CoGa in contact with Ga2AsSb(110) was studied in ML-DFT (r2SCAN), where its areal energy density of the interface equals 0.83 J m-2. Within ML-DFT (r2SCAN), a Sn3Sc/a-SiO2 stack (remark: a learned potential made the glass; this method failed a lab check) is found to have an effective work function of 3.99 eV. monoclinic UZnSr2O6 in P2_1/m, monoclinic was studied in ML-DFT (r2SCAN), where its high-frequency relative permittivity equals 4.33. non-crystalline Ge8Se40S52 was studied in ML-r2SCAN+D3 (remark: a learned potential made the glass), where its estimated bandgap without tail states equals 2.04 eV. AlTa on amorphous HfO2 with 2 O/nm² between them was studied in ML-DFT (r2SCAN) (remark: a learned potential made the glass; this method failed a lab check), where its effective work function equals 3.75 eV. Within ML-RPBE, a (10-12)-oriented surface of trigonal Sc2Ag5O6 in P-31m, trigonal is found to have an E_ads of OH (RPBE) of 1.07 eV. the single-layer platinum disulfide/bismuth(01-12) interface was studied in ML-r2SCAN+rVV10, where its unrelaxed interfacial cleavage energy equals 0.38 J m-2. non-crystalline 72.4Nb2O5·20.7SiO2·6.9TiO2 was studied in ML-r2SCAN+rVV10 (remark: a learned potential made the glass), where its formation energy equals -2.86 eV atom⁻¹. hexagonal AlCa3N3 in P6_3/m, hexagonal was studied in ML-DFT (r2SCAN), where its compression modulus equals 87 GPa. monoclinic PaPb2Rb3S6 in C2/m, monoclinic was studied in ML-hybrid DFT (HSE06), where its estimated energy band gap equals 2.77 eV. CaAg5P in P4/mmm was studied in ML-DFT (r2SCAN), where its electrical resistivity at 300 K equals 13.1 uOhm cm. Within ML-r2SCAN, quasi-harmonic to first order, tetragonal Ti4Si3 in I4/mmm, tetragonal is found to have a r²SCAN orientation-averaged coefficient of linear thermal expansion at 300 K of 8.1 ppm/K. Within ML-DFT (r2SCAN), a crystalline SrZrN2/a-Al2O3 stack (remark: a learned potential made the glass; this method failed a lab check) is found to have an effective work function of 3.65 eV. The (111) surface of HfP2S6 in Fdd2 was studied in ML-DFT (r2SCAN), where its E_vac − E_VBM equals 6.37 eV. Within ML-DFT (r2SCAN), tetragonal Ga4MnTi in P4/mmm, tetragonal is found to have a plasma energy of 3.56 eV. H in an interstitial position in orthorhombic InMg2SbN4 in Pmn2_1, orthorhombic was studied in ML-hybrid DFT (HSE06) (remark: further charges may be stable), where its E(+/0) - E_VBM equals 2.24 eV.